Estimates, from a fitted model

For each compound: ML-estimated mean atomic volume [Å³]; ML-estimated melting point [K]
Ti3In4Cl12, 26.5, 614
RbH4SeNO5 (Pbca), 12.60, 514
BVO4, 11.98, 1028
NbAgSe3, 20.9, 1262
AuSe3Br3O9, 18.67, 447
NaLi7Si2O8, 9.76, 1351
Cs2AgBi0.2Sb0.8Br6, 35.8, 803
DyCuO3, 11.79, 1734
ErFe4Hg2 (P4_2/mnm), 16.33, 1298
Cs2Ge2O5, 20.0, 1143
Pr3Si12Rh4, 16.86, 1672
Cs3CuBr5, 38.5, 752
SmRh13, 14.92, 2051
NdFeGe2O7, 12.46, 1552
Si2Te4S11Cl2, 26.8, 575
H3Te2NOF2, 14.47, 431